compound & space group & functional & interband ε$_{2}$ at 3 eV \\
\hline
Sr6Zn3Cu4Ag3 & P-42m & ML-r²SCAN & 4.40 \\